Estimated by a model fitted to DFT

surrogate r2SCAN+rVV10 predicts that Cu₂GeS₃(010) (Cc)/Ba₂ZnSb₂(010) (Ibam) has a work of separation of 0.8 J/m².
surrogate r2SCAN+rVV10 gives Fm-3m HfN(100) on R-3m AgInO2(01-12) (remark: this method failed a lab check: work of separation) a work of separation of 3.08 J/m².